Estimates, from a fitted model

ML-estimated band gap [eV]
Ca5P7.2Sb0.8, 1.60
Sr2SiS2Se1.9O0.1, 3.20
rhombohedral Fe2O2.1S0.9 (R-3c, No. 167), 1.38
Li4Sn(FeI4)3, 2.18
Eu2P2O5, 2.60
Sb4Si0.04Ge0.96S7, 1.63
Pb2CoAg1.86Se1.5Te0.5O2 (I4/mmm), 0.89
Nd8Cr2CoSb2S19, 1.17
AgGeLaTe4, 0.72
In1.83Al0.17HgSe4, 1.48
Rb2NaNdCl6, 6.31
CsPd, 1.75
MnSn0.9Hf0.1F4, 4.73
ZnSn0.9Ge0.1As2, 0.70
KCaMg3Ge3P7, 1.60
cubic SrTi0.98Zr0.02O3 (Pm-3m, No. 221), 3.21